1. crystalline hafnium carbide deposited on a-HfSiO4: ML-DFT-r2SCAN (remark: a learned potential made the glass; this method failed a lab check) EWF 4.7 eV
2. Fr6Sr3Nb2O11 (space group Pmma, no. 51): ML-DFT-r2SCAN (remark: without LO-TO splitting) top zone-centre optical mode 728 cm^-1
3. Sc3Au deposited on a-HfO2, with 7 interfacial O atoms per nm²: ML-DFT-r2SCAN (remark: a learned potential made the glass; this method failed a lab check) EWF 3.4 eV
4. (10-17) TlH3 surface (space group R-3, no. 148), from the bulk band edges: ML-r2SCAN+rVV10 ionization energy 5.5 eV
5. TlLiPuCl6 (space group C2, no. 5): ML-r2SCAN+U+rVV10 predicted band-gap energy 1.2 eV
6. monolayer SnO on Nb(110): ML-r2SCAN+rVV10 with HSE06 band edges (remark: this method failed a lab check) φBn 1.6 eV
7. (001) K2Cr2NpS6 surface (space group C2/m, no. 12): ML-r2SCAN+rVV10 E_surf 0.5 J/m^2
8. Na2MnNp2S6 (space group P2, no. 3): ML-DFT-r2SCAN εs 15
9. KB2HO4 (space group Fdd2, no. 43): ML-GW (G0W0 from HSE06) predicted band-gap energy 9.7 eV
10. a-Ge33Te15Se52 (at.%): ML-DFT-r2SCAN (remark: a learned potential made the glass) static dielectric constant ε0 11
11. Y4TiGe3 (space group I4/mcm, no. 140): ML-DFT-r2SCAN bulk elastic modulus 79 GPa
12. Sc7Se2Sb3 (space group Cmmm, no. 65): ML-DFT-r2SCAN ħω_p 2.4 eV
13. interface of InAs1−xPx (x = 0.375) with Al0.6875Ga0.3125As0.6875Sb0.3125 (substrate: GaAs(001)): ML-HSE06 + SOC (remark: this method failed a lab check) CBO (Al0.6875Ga0.3125As0.6875Sb0.3125 relative to InAs0.625P0.375) 0.7 eV
14. 1L-InSe/AuIn2 (111) interface: ML-r2SCAN+rVV10 unrelaxed work of separation W_sep 0.3 J/m^2
15. Sn3GeBr8 (space group R-3m, no. 166): ML-r2SCAN+rVV10 CBM effective mass 0.5 m_0
16. LuSc3Ge2PdRu2 (space group Amm2): ML-DFT-r2SCAN predicted band-gap energy 0.0 eV
17. MoTl6Al7Sb6As7N (space group R3, no. 146): ML-r2SCAN+rVV10 shear modulus 18 GPa
18. Ru3Mo deposited on a-ZrO2: ML-DFT-r2SCAN (remark: a learned potential made the glass) unrelaxed work of separation 2.3 J/m^2
19. Sc8GaWN11 (space group P63/mmc, no. 194), N_i migration, path: the easiest: ML-r2SCAN on a learned potential's paths activation energy for migration 1.6 eV
20. (001) Cs2Si surface (space group I4/mmm, no. 139): ML-r2SCAN+rVV10 E_surf 0.1 J/m^2
21. Ba3Mn3Zn7In6 (space group Aea2, no. 41): ML-r2SCAN+rVV10 bulk elastic modulus 51 GPa
22. a-Ge15Sb14Te71 (at.%): ML-r2SCAN+D3 (remark: a learned potential made the glass) predicted band gap excluding tail states 0.9 eV
23. (10-10) Y3AgIn5 surface (space group P-62m, no. 189): ML-DFT-PBEsol work function Φ 3.8 eV
24. FeTc4 (space group I4/m), (312) surface: ML-DFT-r2SCAN work function Φ 4.3 eV